Calculated results with some random noise added

InGaZnO4 (P2/m), Si on Ga's site next to Zn on Ga's site, an ordered alloy by approximate HSE06 → thermodynamic charge transition level (+1/0) from the valence band 0.75 eV